formula & functional & remark & n-type barrier height [eV] \\
\hline
1L BiOCl contacted by PtTe & ML-r²SCAN+rVV10 with HSE06 band edges & this method failed a lab check & 0.15 \\